Values estimated by a neural network for possibly hypothetical materials

With ML-r2SCAN+rVV10 shifted to the HSE06 gap, we obtain for SrLuCuSe3 [Cmcm] a refractive index along the c axis at 589 nm of 2.8.
With ML-r2SCAN+rVV10 shifted to the HSE06 gap, we obtain for Tl3OBr [P41] a refractive index along the c axis at 589 nm of 3.1.